Estimates, from a fitted model

Table. ML-estimated lattice constant c [Å].
I4/mmm Sr0.9Ba1.1CoO2Cu2S2, 19.79
I4/mmm Ag2Ba5O8, 9.48
P4_2/mcm Ti2AgGeH4O9, 9.73
I4/mmm SrSn2Bi2Te4F4, 22.47
I4/mmm V8Rh, 5.18
P6/mmm Yb0.9Eu0.1V6As6, 5.87
I4_1md Ir4H10Ru, 5.47
P4/mbm Yb2AlGe2, 4.505
R-3m RbScSe2, 24.96
P4/mbm Pr26Ru8Au9, 7.55
I-42d SiNiP2, 8.57
P63/mmc BaInPt, 6.16
P63/m Cu5V3IO12, 7.67
P4/mbm Fe2.15Si0.05B1.95Pt5, 3.585
potassium gallium disulfide (KGaS2) (R-3m), 10.83
R-3c La2AlScO6, 13.89
P4/mbm Rb1.6Cs1.4SiF7, 6.43
P-6c2 KNb(GeO3)3, 10.03
P6_3mc Cs3Ca3GaP4, 9.06
I4/mmm Nd0.85Pr0.15Co2Si2, 11.04
P4/nmm SrZnSbCl, 10.82
R-3m Ce0.42Gd0.58, 19.71
P63/mcm Ca6Mn0.5Zr0.5N5, 12.68
P4/mmm GdGa5Co, 6.66